triclinic Sr$_8$Fe$_3$Re$_2$Rh$_3$O$_{24}$ (No. 2) | ML-r2SCAN+U shifted to the HSE06 gap | efficiency of an ideal solar cell 0.5 μm thick by direct absorption 25.8 %
monoclinic FrCu$_2$BrCl$_2$ (No. 11) | ML-r2SCAN+rVV10 shifted to the HSE06 gap | efficiency of an ideal solar cell 0.5 μm thick by direct absorption 0.9 %
rhombohedral Cs$_4$Ba$_5$ZrO$_9$ (No. 166) | ML-r2SCAN shifted to the HSE06 gap | efficiency of an ideal solar cell 0.5 μm thick by direct absorption 0.4 %
CsLi2As (Fm-3m) | ML-r2SCAN+rVV10 shifted to the HSE06 gap | efficiency of an ideal solar cell 0.5 μm thick by direct absorption 17.1 %